Surrogate-model predictions

compound & theory & remark & result \\
\hline
Fm-3m Rh(100) on Pnnm CrB4(101) & ML-predicted r2SCAN+rVV10 & - & work per unit area to separate the interface into two free surfaces 4.76 J/m² \\
KZnF$_{3}$ (110) deposited on SiO$_{2}$ (100) (I$\bar{4}$2d) & ML-predicted r2SCAN+rVV10 & - & work per unit area to separate the interface into two free surfaces 2.06 J/m² \\
LaZn (110) deposited on KCl (110) & ML-predicted r2SCAN+rVV10 & this method failed a lab check: work of separation & work per unit area to separate the interface into two free surfaces 0.47 J/m² \\
PrH$_{2}$ (110) deposited on CuInS$_{2}$ (110) & ML-predicted r2SCAN+rVV10 & this method failed a lab check: work of separation & work per unit area to separate the interface into two free surfaces 1.67 J/m² \\
Pnma YAlO3(100) on C2/c LiTa3O8(110) & ML-predicted r2SCAN+rVV10 & - & work per unit area to separate the interface into two free surfaces 1.01 J/m² \\
MgSe$_{2}$ (100) deposited on SrMg$_{2}$Sb$_{2}$ (10$\bar{1}$1) & ML-predicted r2SCAN+rVV10 & - & work per unit area to separate the interface into two free surfaces 0.56 J/m² \\
TiN(001) on Na2O(111) (antifluorite structure) & ML-predicted r2SCAN+rVV10 & this method failed a lab check: a work of adhesion's change between two substrates & reversible work per unit area to separate the interface into two free surfaces 0.42 J/m² \\
TiAl$_{3}$ (112) deposited on ZrB$_{12}$ (100) & ML-predicted r2SCAN+rVV10 & - & work per unit area to separate the interface into two free surfaces 3.84 J/m² \\